At the ML-RPBE level, the ZrTaCu(001) surface (#129) shows a CO adsorption energy (RPBE) of -2.71 eV. At the ML-r2SCAN meta-GGA level, RbCo2Cr3S8 (#12) shows an E_f of -0.91 eV atom⁻¹. According to ML-r2SCAN meta-GGA, SiO2/HfO2 (amorphous, oxide dipole layer with La/W = 75/25) (remark: a learned potential made the glass; this method failed a lab check; the HfO2 is largely crystalline) has a Vt shift of -0.503 V. According to ML-r²SCAN+rVV10, Rb6Ba6At3Br2O3F7 (#12) has an E_f of -2.82 eV atom⁻¹.